According to ML-r2SCAN, a (10-11) slab of BaLaPt2Sn2 [No. 164] has a surface energy σ of 0.79 J m-2.